# ML estimates for real and hypothetical materials

## Cu6Hg3As4S12 (space group R3), F_S, at the chemical potential limit most favorable to the defect
ML-r²SCAN with HSE06 band edges results
remark: further charges may be stable
defect formation energy at mid-gap: 1.04 eV

## Sb(NO4)(OH) (space group P-1)
ML-DFT (r2SCAN) results
E_f: -0.85 eV per atom